Estimates for ideal, clean interfaces

{"compound": "CoPt(100) (P4/mmm) covered by NbPd3(101) (I4/mmm)", "method": "estimated r²SCAN+rVV10", "work of separation [J/m²]": 5.31}
{"compound": "YPO4(100) (I41/amd) covered by BiPO4(0001) (P3121)", "method": "estimated r²SCAN+rVV10", "work of separation [J/m²]": 0.77}
{"compound": "In6WO12(0001) (R-3) covered by Ti2AlC(0001) (P63/mmc)", "method": "estimated r²SCAN+rVV10", "remark": "this method failed a lab check: work of separation", "work of separation [J/m²]": 4.12}
{"compound": "P42/mnm Ti2N(110) on P4132 Mo3Al2C(100)", "method": "estimated r²SCAN+rVV10", "work of separation [J/m²]": 4.83}
{"compound": "Sm2O2S(01-11) (P-3m1) covered by V(110) (Im-3m)", "method": "estimated r²SCAN+rVV10", "remark": "this method failed a lab check: work of separation", "work of separation [J/m²]": 2.29}
{"compound": "Co(0001) (P63/mmc) covered by Nb3Au(100) (Pm-3n)", "method": "estimated r²SCAN+rVV10", "work of separation [J/m²]": 3.97}
{"compound": "Lu2WO6(001) (P2/c) covered by ZrO2(110) (Fm-3m)", "method": "estimated r²SCAN+rVV10", "work of separation [J/m²]": 3.17}
{"compound": "Cs2Se3(110) (Cmc21) covered by Ag2O3(110) (Fdd2)", "method": "estimated r²SCAN+rVV10", "work of separation [J/m²]": 1.38}
{"compound": "Cu3Au(100) (Pm-3m) covered by PdAs2(100) (Pa-3)", "method": "estimated r²SCAN+rVV10", "work of separation [J/m²]": 2.52}
{"compound": "P-6m2 WN(0001) on Cmcm NiB(111)", "method": "estimated r²SCAN+rVV10", "work of separation [J/m²]": 5.63}
{"compound": "AuI(001) (P42/ncm) covered by SrHCl(001) (P4/nmm)", "method": "estimated r²SCAN+rVV10", "work of separation [J/m²]": 0.25}
{"compound": "P2/c GdTaO4(010) on P-3m1 ThCu2P2(0001)", "method": "estimated r²SCAN+rVV10", "work of separation [J/m²]": 0.72}
{"compound": "CaMg2Bi2(10-11) (P-3m1) covered by TaRu(101) (P4/mmm)", "method": "estimated r²SCAN+rVV10", "remark": "this method failed a lab check: work of separation", "work of separation [J/m²]": 1.69}
{"compound": "MoTe2(0001) (P63/mmc) covered by IrGe4(0001) (P3121)", "method": "estimated r²SCAN+rVV10", "remark": "this method failed a lab check: work of separation", "work of separation [J/m²]": 0.77}
{"compound": "Cmcm TaB(111) on Fm-3m Ir2P(100)", "method": "estimated r²SCAN+rVV10", "work of separation [J/m²]": 6.04}
{"compound": "MgWO4(110) (P2/c) covered by TiAl3(101) (I4/mmm)", "method": "estimated r²SCAN+rVV10", "remark": "this method failed a lab check: work of separation", "work of separation [J/m²]": 1.66}
{"compound": "CdS(110) (F-43m) covered by ScN(100) (Fm-3m)", "method": "estimated r²SCAN+rVV10", "work of separation [J/m²]": 0.54}
{"compound": "Al4C3(0001) (R-3m) covered by Li(111) (Im-3m)", "method": "estimated r²SCAN+rVV10", "remark": "this method failed a lab check: work of separation", "work of separation [J/m²]": 0.99}
{"compound": "LaMg3(110) (Fm-3m) covered by Ru(10-10) (P63/mmc)", "method": "estimated r²SCAN+rVV10", "work of separation [J/m²]": 3.57}
{"compound": "SrCN2(01-12) (R-3m) covered by Bi2MgO6(110) (P42/mnm)", "method": "estimated r²SCAN+rVV10", "work of separation [J/m²]": 1.32}
{"compound": "Pna21 CdP2(100) on I-42m Ag2ZnSnS4(103)", "method": "estimated r²SCAN+rVV10", "work of separation [J/m²]": 0.78}
{"compound": "InGaP2(001) (P-4m2) [zincblende (100)] covered by Sn(100) (I41/amd)", "method": "estimated r²SCAN+rVV10", "remark": "this method failed a lab check: work of separation", "work of separation [J/m²]": 0.82}
{"compound": "Rh(111) on TiSi2(010) (C49 structure)", "method": "estimated r²SCAN+rVV10", "remark": "this method has passed no lab check, and failed one on pairs that react", "work of separation [J/m²]": 4.88}
{"compound": "BaH2(001) (Pnma) covered by Ti3AlC(100) (Pm-3m)", "method": "estimated r²SCAN+rVV10", "remark": "this method failed a lab check: work of separation", "work of separation [J/m²]": 1.41}
{"compound": "Rh2P(111) (Fm-3m) covered by YGe(111) (Cmcm)", "method": "estimated r²SCAN+rVV10", "work of separation [J/m²]": 2.54}
{"compound": "AuSn(0001) (P63/mmc) covered by LuIr2(111) (Fd-3m)", "method": "estimated r²SCAN+rVV10", "work of separation [J/m²]": 3.08}
{"compound": "CaMgC2O6(10-14) (R-3) covered by GaF3(01-12) (R-3c)", "method": "estimated r²SCAN+rVV10", "work of separation [J/m²]": 0.69}
{"compound": "Fm-3m Rh2P(111) on P63/mmc TaS2(0001)", "method": "estimated r²SCAN+rVV10", "work of separation [J/m²]": 1.37}
{"compound": "KMgH3(110) (Pm-3m) covered by SrSnO3(001) (Pnma)", "method": "estimated r²SCAN+rVV10", "work of separation [J/m²]": 2.31}
{"compound": "P63/mmc Sm(0001) on Cmc21 Si2N2O(100)", "method": "estimated r²SCAN+rVV10", "remark": "this method failed a lab check: work of separation", "work of separation [J/m²]": 3.35}
{"compound": "NbAu2(11-20) (P6/mmm) covered by IrO2(100) (P42/mnm)", "method": "estimated r²SCAN+rVV10", "work of separation [J/m²]": 3.71}
{"compound": "Pt2Si(112) (I4/mmm) covered by Ti8Se3(20-1) (C2/m)", "method": "estimated r²SCAN+rVV10", "work of separation [J/m²]": 4.34}